Calculated results with some random noise added

[approximate HSE06] wurtzite GaN (P63mc), aluminum in place of one gallium atom next to lithium at a gallium site: binding energy (positive if they attract) (Al_Ga(0) + Li_Ga(0) → Al_Ga–Li_Ga(0)) = 0.15 eV